Machine-learning estimates, not calculations

rutile GeO2, Al substituting for Ge neighboring Se substituting for O; estimated DFT-HSE06 (remark: shallow levels aren't counted); E(+3/+1) - E_VBM: 0.74 eV
tetragonal ZrSiO4 in I41/amd, #141, N substituting for O neighboring a C interstitial; ML-DFT-HSE06; pair binding energy (energy cost of separating the pair) for neutral defects: 2.91 eV
4H-SiC, Cu hopping between interstitial positions, q=0; estimated DFT-HSE06; migration barrier: 1.3 eV
zincblende GaAs in F-43m, #216, In substituting for Ga neighboring P substituting for Ga; estimated DFT-HSE06; pair binding energy (energy cost of separating the pair) for In_Ga⁰ + P_Ga⁺² → (In_Ga–P_Ga)⁺²: 0.05 eV
monoclinic HfO2 in P21/c, Hf on O's site next to interstitial O; estimated DFT-HSE06; pair binding energy (energy cost of separating the pair) for Hf_O⁰ + O_i⁻² → (Hf_O–O_i)⁻²: 1.54 eV
2H-WS2, Se substituting for S neighboring Ta substituting for W; ML-predicted DFT-HSE06; pair binding energy (energy cost of separating the pair) for neutral defects: -0.06 eV
monoclinic ZrO2, Fe substituting for Zr neighboring N substituting for O; ML-predicted DFT-HSE06; pair binding energy (energy cost of separating the pair) for Fe_Zr⁻¹ + N_O⁺² → (Fe_Zr–N_O)⁺¹: 1.32 eV
beta-Ga2O3 in C2/m, interstitial Cu next to interstitial H; surrogate DFT-HSE06 (remark: shallow levels aren't counted); E(+2/0) - E_VBM: 3.6 eV
corundum (Al2O3), Na substituting for Al neighboring an O-site vacancy; ML-estimated DFT-HSE06; pair binding energy (energy cost of separating the pair) for Na_Al⁰ + V_O⁺² → (Na_Al–V_O)⁺²: 1.57 eV
wurtzite BeO, Ti hopping between interstitial positions, q=+2; ML-DFT-r2SCAN; migration barrier: 1.52 eV
rutile SnO2 in P42/mnm, Ca on Sn's site next to interstitial Cl; ML-predicted DFT-HSE06; pair binding energy (energy cost of separating the pair) for Ca_Sn⁰ + Cl_i⁺² → (Ca_Sn–Cl_i)⁺²: 1.44 eV
diamond-cubic Si, Si-vacancy-assisted migration of Si-site Zr, q=+1; ML-estimated DFT-r2SCAN; migration barrier: 2.17 eV
bixbyite Sc2O3, vanadium hopping between interstitial positions, q=+2; surrogate DFT-r2SCAN; migration barrier: 2.21 eV
tetragonal HfSiO4 in I41/amd, #141, I substituting for O neighboring Sc substituting for Si; estimated DFT-HSE06 (remark: shallow levels aren't counted); E(+1/0) - E_VBM: 1.41 eV
zincblende InP in F-43m, #216, La substituting for In neighboring Ta substituting for In; ML-estimated DFT-HSE06; pair binding energy (energy cost of separating the pair) for La_In⁰ + Ta_In⁺¹ → (La_In–Ta_In)⁺¹: 0.1 eV
CaF2 in Fm-3m, P on F's site next to Si on F's site; surrogate DFT-HSE06 (remark: shallow levels aren't counted); E(-2/-3) - E_VBM: 7.22 eV